Properties predicted by machine learning for real and hypothetical materials (not simulated directly).

rhombohedral ZnPt2Ru3O12 [R-3m, No. 166]
functional: ML-r²SCAN
shear modulus: 80 GPa

1L PdS2 contacted by Rh (100)
functional: ML-r2SCAN+rVV10 with HSE06 band edges
remark: this method failed a lab check
electron barrier: 0.78 eV

monoclinic Na5AgGe2S7 [C2/c, No. 15]
functional: ML-r²SCAN
bulk modulus: 30.0 GPa

rhombohedral GeAs2O7 [R-3c, No. 167]
functional: ML-r²SCAN
static dielectric constant: 7.2

monoclinic AgPaCl6 [C2/m, No. 12]
functional: ML-HSE06
predicted band gap: 2.89 eV

IrGa on α-Ga2O3(0001)
functional: ML-r²SCAN
interface energy: 1.09 J/m²

tetragonal Ti5Se2 [P42/n, No. 86]
functional: ML-r2SCAN+rVV10
formation energy: -0.79 eV/atom

TaS2 contact on CdZnTe2 (001)
functional: ML-r2SCAN with HSE06 band edges
remark: this method failed a lab check
electron barrier: 0.97 eV

I41/a CaZnF4(001) on F-43m BAs(110)
functional: ML-r2SCAN+rVV10
remark: this method failed a lab check
work of separation: 0.95 J/m²

largely disordered Hf3Pd deposited on amorphous ZrO2, with 7 O/nm² at the interface
functional: ML-r²SCAN
remark: a learned potential made the glass
unrelaxed work of separation: 4.09 J/m²

tetragonal Nd2Pt6Ge5 [I4/mmm, No. 139]
functional: ML-r²SCAN
shear modulus: 35.0 GPa

monoclinic Na3Fe2Ag3WCl13 [P21, No. 4]
functional: ML-r2SCAN+U+rVV10
mean electron effective mass: 17.3 m_e

monoclinic La3Zr3Ni14Cl3 (21-2) [P2/c, No. 13]
functional: ML-r²SCAN
surface energy: 0.89 J/m2

a-Sn-Ta-In-O (cation ratio Sn:Ta:In = 53:37:10)
functional: ML-r²SCAN
remark: a learned potential made the glass
static dielectric constant: 16.0

CuAu(101) on LaGaO3(010) (orthorhombic perovskite structure)
functional: ML-r2SCAN+rVV10 with HSE06 band edges
electron barrier: 3.16 eV

Ni8MnRh15O32 [Cmmm]
functional: ML-r2SCAN+U
hole mass: 4.7 m_e

hexagonal Ti3AlB4N2 (10-17) [P63/mmc, No. 194]
functional: ML-r²SCAN
surface energy: 2.53 J/m2

amorphous Al/Zn-doped SnO2 (14 cation % Al and 10 cation % Zn)
functional: ML-r2SCAN+rVV10
remark: a learned potential made the glass
Young's modulus: 132 GPa

monoclinic Ca2NiGa2 (100) [P2/m, No. 10]
functional: ML-r²SCAN
work function: 2.78 eV

hexagonal Ti2GaC (0001) covered by orthorhombic PdSe2 (001)
functional: ML-r2SCAN+rVV10
remark: this method failed a lab check
work of separation: 3.61 J/m²

rhombohedral La2Zn12Al5 (10-11) [R-3m, No. 166]
functional: ML-r²SCAN
adsorption energy of N by r2SCAN: -0.67 eV

AlSb/In0.0625Al0.8125Ga0.125As0.1875Sb0.8125 heterojunction on a (110) InAs substrate
functional: ML-HSE06 with spin–orbit coupling
remark: this method failed a lab check
hole barrier from the first layer into the second: 0.04 eV

monoclinic RbPt3In5Si [P21/m, No. 11]
functional: ML-HSE06
predicted band gap: 0.00 eV

tetragonal Ba4As2O (001)/tetragonal BiOCl (001) heterojunction, coincidence cell 2
functional: ML-r2SCAN+rVV10 with HSE06 band edges
valence offset (film less substrate): 3.61 eV

Rb2GeSe3 [C2/m], Se on Ge's site
functional: ML-r2SCAN+rVV10 with HSE06 band edges
remark: further charges may be stable
transition level above valence band (0/-1): 1.77 eV

hexagonal Na3Tm10Zr6Sb9 [P63/mcm, No. 193]
functional: ML-vdW-DF3-opt2
remark: 4f levels left out
predicted band gap: 0.00 eV

cubic gold [Fm-3m, No. 225], isolated Bi impurity
functional: ML-r²SCAN
heat of solution from its element: 0.75 eV

orthorhombic Zr5Ti5CoRhPb6 [Fmmm, No. 69]
functional: ML-r2SCAN, from the Fermi surface
mean plasma frequency: 1.93 eV

triclinic La11Nb4N26 (11-2) [P-1, No. 2]
functional: ML-r²SCAN
surface energy: 0.86 J/m2

tetragonal Ni3InGa2 (001) [P4/mmm, No. 123]
functional: ML-RPBE
adsorption energy of H by RPBE: -0.02 eV

triclinic Rh7Sb10 (10-1) [P-1, No. 2]
functional: ML-r2SCAN+rVV10
work function: 4.76 eV

Ir3CoPd2 [Amm2]
functional: ML-PBEsol
bulk modulus: 289 GPa